Estimated by a model fitted to DFT

Compound	Theory	Remark	W_sep [J/m2]
TaSe3(001) on Re(10-11)	surrogate r2SCAN+rVV10	-	2.7
PdGa(100) on FePd(001)	surrogate r2SCAN+rVV10	-	3.4
ThRh3(110) on LaLuO3(100)	surrogate r2SCAN+rVV10	this method failed a lab check: work of separation	2.3
CrB(010) on rhombohedral BaTiO3(11-20)	surrogate r2SCAN+rVV10	this method failed a lab check: work of separation	1.5
Cu(100) on Lu2Sn2O7(110)	surrogate r2SCAN+rVV10	this method failed a lab check: work of separation	1.2
TaMoN(001) on Ag4SiO4(111)	surrogate r2SCAN+rVV10	this method failed a lab check: work of separation	1.6
Tc(10-10) on MgAu(110)	surrogate r2SCAN+rVV10	-	3.1
ZnSnP2(100) on cubic PbTiO3(110)	surrogate r2SCAN+rVV10	-	1.1
YB4(100) on Fe3Al2Si4(001)	surrogate r2SCAN+rVV10	-	3
cubic GeTe(110) on ZnTe(100)	surrogate r2SCAN+rVV10	-	0.4
BaNbO3(100) on Mn2Au(110)	surrogate r2SCAN+rVV10	-	1.6
Lu(10-10) on DyH2(110)	surrogate r2SCAN+rVV10	-	1.7
K2HgO2(001) on Ba3TiS5(001)	surrogate r2SCAN+rVV10	-	0.4
Sr(111) on Sn-terminated Ti2SnC(0001)	surrogate r2SCAN+rVV10	this method has passed no lab check, and failed one on pairs that react	2
Fm-3m Co2MnSi(211) on R-3m MgAl2Se4(0001)	surrogate r2SCAN+rVV10	this method failed a lab check: work of separation	0.6
LaPt2(100) on ZnAs2(100)	surrogate r2SCAN+rVV10	this method failed a lab check: work of separation	1.9